Values estimated by a neural network for known or invented materials:

With ML-r2SCAN+rVV10, we obtain for Bi(0001) deposited on LaInO3(010) (remark: this method failed a lab check) a work of adhesion Wad (at most 2γ_metal) of 0.64 J/m².
Calculations on triclinic Na2B14P2O5N14H2 in P-1, No. 2 with ML-r2SCAN+rVV10 shifted to the HSE06 gap yield a birefringence Δn at 589 nm of 0.113.
With ML-r2SCAN meta-GGA, we obtain for the (100) surface plane of cubic zirconium titanium nitride (ZrTi2N4) in Fd-3m, No. 227 an azimuthally averaged tensile surface stress of 0.69 N/m.
Calculations on Ni8Sn in I4/mmm with ML-r2SCAN meta-GGA yield a magnitude of the spin polarization at the Fermi level of 63.4 %.